ML-DFT (r2SCAN) predicts that Al4Cu5Ni (No. 166) has a bulk modulus B_0 of 152 GPa. ML-r2SCAN+U gives Sr2Te3O10 (P63/mmc) a m_e* of 0.81 m0. ML-r2SCAN+rVV10 gives Ba2Hf3O10 (No. 12) a shear modulus μ of 60 GPa. ML-r2SCAN+rVV10 predicts that NaOH·H2O (C2/m) (at 300 K) has a k_L (no isotope scattering) of 3.6 W m-1 K-1.